Sc2NiAu [Fm-3m] was studied in ML-r²SCAN, where its predicted band gap equals 0.00 eV. Within ML-r²SCAN, BaAc2Sc2O7 [Pm, No. 6] is found to have an electronic permittivity of 4.38. Pm-3m TlBr(110) on F-43m BeTe(110) was studied in ML-r²SCAN+rVV10 with HSE06 band edges, where its valence offset (film less substrate) equals -1.53 eV. Within ML-r²SCAN+rVV10, the Ga(010)/δ-MoN-type MoN(10−10) interface (remark: this method failed a lab check) is found to have a work of separation of 1.80 J/m².